Note: every value here is a machine-learned estimate of the named method's result; none was calculated or measured. Some random noise has been added.

Turning to one B atom in place of a host Si atom at the interface between amorphous Ta0.8Zr0.2O2.4 and SiGe3(001) (remark: an idealized interface; a learned potential made the glass), the ML-predicted r2SCAN dopant segregation energy amounts to -0.3 eV.
The ML-predicted HSE06 functional places the pair binding energy (neutral charge states, negative if unbound) for Ge (Fd-3m) with interstitial Mo sitting right next to interstitial S at 0.8 eV.
System: Cu(111)/BaO-ended BaZrO3(001) (cubic perovskite structure) with 0.60 ML of H between film and substrate (remark: this method failed a lab check: a work of adhesion's change between two substrates); functional: ML-predicted r2SCAN+rVV10; relaxed separation work: about 0.7 J/m².
For the CuAu(101)/WO3(001) (monoclinic tungsten trioxide structure) interface with 1.3e15 Mg atoms per square centimetre (remark: not checked against measurements), the relaxed film-substrate work of separation at the ML-predicted r2SCAN level of theory is 2.13 J/m2.
If ML-predicted r2SCAN+rVV10 is used for Cr(110) on Si3N4(10-10) (β-silicon nitride structure) with B at an areal density of 5.4 nm^-2 between them (remark: this method failed its lab check), the resulting relaxed separation energy per unit area is 2.70 J/m².
Note on substitutional Te on the Si site located at the Si(001)/amorphous Hf0.6Mg0.4O1.6 boundary (remark: an idealized interface; a learned potential made the glass): segregation energy with ML-predicted r2SCAN is about 0.0 eV.
Method: ML-predicted r2SCAN+rVV10; property: film-substrate work of separation (including relaxation, with the impurity remaining on the surface where it is more stable); structure: Fe(110) in contact with Zr-ended ZrB2(0001) (aluminium diboride structure) across an interface containing 1.3e15 atoms/cm² of F (remark: this method has passed no lab check, and failed one on pairs that react); value: about 0.6 J/m².
When an overlayer of Ru(0001) on TiSi2(010) (C54 structure) with S impurities at 6.2e14 cm⁻² at the buried interface (remark: not checked against measurements) is treated with ML-predicted r2SCAN, the relaxed separation work (lower of the values for leaving the impurity on the film or on the substrate) is 1.9 J/m².
Method: ML-predicted HSE06; property: pair dissociation energy (energy needed to split the neutral pair into isolated neutral defects); structure: a complex of a single Hf interstitial and the Pd_i defect at nearest-neighbour separation in ZnS (F-43m); value: 1.5 eV.
We consider Sb(0001) on Mo-ended cubic perovskite-type SrMoO3(001) with C at a coverage of 1.86 ML between them (remark: this method has passed no lab check, and failed one on pairs that react), for which the ML-predicted r2SCAN+rVV10 relaxed interfacial work of separation is about 1.4 J/m².
ML-predicted HSE06 predicts the neutral-pair binding energy for the 1NN complex of the Mo interstitial with an interstitial Zn atom in ZnO (P63mc) to be 1.04 eV.
When a substitutional Sn atom at the boundary between Si(111) and a film of ScPd3 (relaxed from COD 1523568) (remark: an idealized interface) is treated with ML-predicted r2SCAN, the interfacial dopant segregation energy is about -0.69 eV.
The ML-predicted r2SCAN number for the interface segregation energy (lowest-energy interface site minus semiconductor bulk site) of an interface between RhSi (FeSi type) and Si(001) containing Sn at a site normally held by Si (remark: an idealized interface) is -0.7 eV.
What does ML-predicted r2SCAN+rVV10 give for the work of separation after relaxation of an overlayer of Ca(001) on B-ended ZrB2(0001) (aluminium diboride structure) with a sheet density of 7.7e14 P atoms per cm² at the buried interface (remark: this method has passed no lab check, and failed one on pairs that react)? 1.38 J/m2.
For the interface segregation energy (lowest-energy interface site minus semiconductor bulk site) of Zr3Si2 on Ge(111) with an interstitial Fe atom at the interface (remark: an idealized interface), ML-predicted r2SCAN yields -2.63 eV.
The ML-predicted r2SCAN functional places the energy of segregation (dopant at the optimal interface site minus dopant in the semiconductor) for B on the Ge sublattice at the interface of Ge(001) with an overlayer of amorphous Sc0.9Si0.1O1.55 (remark: an idealized interface; a learned potential made the glass) at about -1.57 eV.
